ML estimates for real and hypothetical materials (not first-principles results):

formula & symmetry & theory & bulk modulus B_0 [GPa] \\
\hline
Y2V4Al3N3 & C2/c & ML-DFT-r2SCAN & 145 \\
BAsO4 & Cc & ML-r2SCAN+rVV10 & 67 \\
K2BaPd2Au2 & Pmma & ML-DFT-r2SCAN & 29 \\
Ti3PO & Cmcm & ML-DFT-r2SCAN & 190 \\
Li2Se & P42/m & ML-DFT-r2SCAN & 32 \\
Ti3FeRu2P3 & Pmn21 & ML-r2SCAN+rVV10 & 229 \\
La4Ga3Fe & Pmm2 & ML-DFT-r2SCAN & 48 \\
Co2Ni9Pt & P4/mmm & ML-DFT-r2SCAN & 219 \\
Ga5Si5Ge6 & P2/m & ML-DFT-PBEsol & 68 \\
SrZnSn5 & R3m & ML-DFT-r2SCAN & 41 \\
YCo4Cu & I4/mmm & ML-DFT-r2SCAN & 137 \\
Mn3CoAu2As3 & Amm2 & ML-DFT-r2SCAN & 98 \\
C8H12O4S & P21 & ML-r2SCAN+rVV10 & 13 \\
Sr2GaSb(BO3)4 & P-1 & ML-DFT-r2SCAN & 113 \\
TmAl14Co7Pt7 & R-3c & ML-DFT-r2SCAN & 169 \\
CoPd2HfO6 & Amm2 & ML-r2SCAN+U & 192 \\
Ti7GaN2 & Fm-3m & ML-DFT-r2SCAN & 164 \\
HgBe4TeSe3 & R3m & ML-DFT-r2SCAN & 61 \\
FrCsSe2O2F10 & P1 & ML-DFT-r2SCAN & 11 \\
Sr2Hf3Zr9InPd3 & R-3m & ML-DFT-r2SCAN & 76 \\
PdAuTe2 & C2/m & ML-DFT-r2SCAN & 54 \\
AgCuTiSe3 & C2/m & ML-DFT-r2SCAN & 54 \\
In5Te9As3S3 & R3 & ML-r2SCAN+rVV10 & 21 \\
La3Y11NiOs3 & P2/m & ML-DFT-r2SCAN & 46 \\
ZrTiC2 & R-3m & ML-DFT-r2SCAN & 243 \\
CaSiP & C2/c & ML-r2SCAN+rVV10 & 59 \\
RbTl3Ge2 & Pmmn & ML-DFT-r2SCAN & 23 \\
Mg2Be2Al3 & C2/m & ML-DFT-r2SCAN & 73 \\
LaSnBi3 & Pbcm & ML-DFT-r2SCAN & 48 \\
MgZrHgB3 & P-3m1 & ML-DFT-r2SCAN & 123 \\
Ca26Se7S12O7 & P-3m1 & ML-DFT-r2SCAN & 66 \\
CoRe3SnBi9Au2 & P4/mmm & ML-DFT-r2SCAN & 70 \\